Estimates for ideal, clean interfaces

compound	method	remark	work of separation W_sep [J/m²]
BeF₂ (101̄1) grown on K₂Pt (110)	ML-estimated r2SCAN+rVV10	-	0.8
ZrRh₃ (100) grown on Ni₃P (100)	ML-estimated r2SCAN+rVV10	-	4
MoO₃ (100) grown on KBr (110)	ML-estimated r2SCAN+rVV10	-	0.2
P-3m1 MgCl2(0001) on R-3m NiBr2(0001)	ML-estimated r2SCAN+rVV10	-	0.2
RuTe₂ (111) grown on FeGa₃ (111)	ML-estimated r2SCAN+rVV10	-	2
TiSi₂ (001) (Fddd) grown on AgCoO₂ (0001)	ML-estimated r2SCAN+rVV10	this method failed a lab check: work of separation	2.3
Cu₂O (111) grown on NaAlF₄ (010)	ML-estimated r2SCAN+rVV10	-	0.4
ZrSi₂ (010) grown on Yb (100)	ML-estimated r2SCAN+rVV10	-	2.8
P4/mmm CoPt(100) on P63/mmc Hf(0001)	ML-estimated r2SCAN+rVV10	-	5.8
Cmcm CrB(010) on Pbca PdSe2(001)	ML-estimated r2SCAN+rVV10	this method failed a lab check: work of separation	2.2
Fm-3m Co2FeAl(110) on Fm-3m PbF2(110)	ML-estimated r2SCAN+rVV10	this method failed a lab check: work of separation	1.1
Ta (100) grown on hexagonal C (0001)	ML-estimated r2SCAN+rVV10	-	1.5
ZnF₂ (101) grown on NaBiO₃ (0001)	ML-estimated r2SCAN+rVV10	-	0.4
Mo₃B₂ (100) grown on Pt₆Si₅ (001)	ML-estimated r2SCAN+rVV10	-	4
TiSi₂ (010) (Cmcm) grown on ScRh₃ (100)	ML-estimated r2SCAN+rVV10	-	5.4
NdMg₂ (100) grown on HoHg (110)	ML-estimated r2SCAN+rVV10	-	2
NdSb (100) grown on NdSe (100)	ML-estimated r2SCAN+rVV10	-	0.9
Fm-3m HgPo(110) on I4/mmm Ba2ZrO4(001)	ML-estimated r2SCAN+rVV10	this method failed a lab check: work of separation	0.6
TaBO₄ (110) grown on NbBO₄ (110)	ML-estimated r2SCAN+rVV10	-	1.2
ZrRh₃ (111) grown on MgO₂H₂ (0001)	ML-estimated r2SCAN+rVV10	this method failed a lab check: work of separation	0.9
Pt₂B (0001) grown on Co₂MnSi (211)	ML-estimated r2SCAN+rVV10	-	3.8
KSmS₂ (101̄4) grown on InGaAs₂ (100) [zincblende (110)]	ML-estimated r2SCAN+rVV10	-	0.6
LaCu₂ (101̄1) grown on TiSi (001)	ML-estimated r2SCAN+rVV10	-	2.4
BaMoO₃ (100) grown on LiGa (100)	ML-estimated r2SCAN+rVV10	-	1.7
La-terminated X1 oxyorthosilicate-type La₂SiO₅ (010)/Y (0001) interface	ML-estimated r2SCAN+rVV10	this method failed a lab check: a work of adhesion's change between two substrates	1.4
ZrB₂ (101̄1) grown on WP₂ (010)	ML-estimated r2SCAN+rVV10	-	2.1
Au (110) grown on Cu₂CdGeSe₄ (001)	ML-estimated r2SCAN+rVV10	this method failed a lab check: work of separation	1.1
HfW₂ (110) grown on HfSe₃ (001)	ML-estimated r2SCAN+rVV10	this method failed a lab check: work of separation	2.7
P63/mmc Dy(10-10) on Im-3m Na(110)	ML-estimated r2SCAN+rVV10	-	0.9
YGe₃ (010) grown on Ru₅Si₃ (010)	ML-estimated r2SCAN+rVV10	-	3.7
MgB₂ (101̄0) grown on Nb (110)	ML-estimated r2SCAN+rVV10	-	5.4
LaNi₂ (100) grown on Ba₃SiO₅ (001)	ML-estimated r2SCAN+rVV10	this method failed a lab check: work of separation	1.5